Values estimated by a neural network for real and hypothetical materials:

According to ML-DFT-r2SCAN, AuTi2BaN in P4/mmm has a minimum plasma energy ħω_p of 1.9 eV. At the ML-DFT-r2SCAN level, SrAu4Al2 in Immm shows a minimum plasma energy ħω_p of 4.4 eV.